To the reader: each result here is what a machine-learned model estimates the named functional would give, not a calculation or measurement. Some random noise has been added.

Turning to Cr(110) on HfO2(111) (baddeleyite structure) with 0.88 ML of Cl between them (remark: this method failed a lab check: a work of adhesion's change between two substrates), the estimated r2SCAN+rVV10 relaxed separation work (lower of the values for leaving the impurity on the film or on the substrate) amounts to 0.5 J/m^2.
Next is the antimony-calcium pair (Sb_N–Ca_B) in boron nitride (F4̄3m, no. 216), where estimated HSE06 puts the association energy (neutral defects, energy cost of separating the pair) at about 0.3 eV.
Turning to a Ni dopant on a B site next to a F dopant on an As site in zinc blende boron arsenide, the estimated HSE06 binding energy (positive if they attract) (between neutral defects) amounts to 1.68 eV.
Turning to B at an interstitial site bound to a vacancy with two N on neighbouring lattice sites in diamond-cubic Ge (Fd-3m) (remark: all defects neutral), the estimated HSE06 stepwise interstitial binding energy amounts to 3.8 eV.
For the dopant segregation energy (positive if the dopant prefers the semiconductor interior to every interface site) of interstitial N at the boundary between SiGe(001) and a film of Ir2Si (remark: an idealized interface), estimated r2SCAN yields -2.29 eV.
Our estimated HSE06 estimate of the binding energy of the complex (positive if bound) for neutral defects for Ni on Ti's site next to interstitial Au in anatase TiO2 (I41/amd) is about 1.0 eV.
For a system consisting of a vacancy whose nearest neighbours include two In and two Mg in Ge, the estimated HSE06 total association energy (energy released when the vacancy and all dopants come together, all species neutral) is 4.91 eV.
The table lists the estimated r2SCAN best-site segregation energy (interface minus semiconductor interior) for an extra Mo atom between lattice sites at the interface between Gd (hcp) and SiGe(110) (remark: an idealized interface) as -2.8 eV.
The estimated r2SCAN prediction for the work of separation of V(110) in contact with LaAlO3(11-20) (rhombohedral perovskite type) across an interface containing 9.9 atoms/nm² of O (remark: not checked against measurements) is 1.82 J/m^2.
Going by estimated r2SCAN, the best-site segregation energy for an interface between VRh3 and Ge(001) containing the Li_i defect (remark: an idealized interface) should be -1.1 eV.
The estimated r2SCAN prediction for the dopant segregation energy (positive if the dopant prefers the semiconductor interior to every interface site) of the RhGa/Si(001) interface with a single Li interstitial (remark: an idealized interface) is -0.78 eV.
Estimated interfacial work of separation for Mg(0001) on Ti-ended Ti2AlN(0001) (211 MAX type) with 0.92 ML of F trapped beneath the film (remark: this method has passed no lab check, and failed one on pairs that react) (estimated r2SCAN+rVV10): about 0.5 J/m^2.
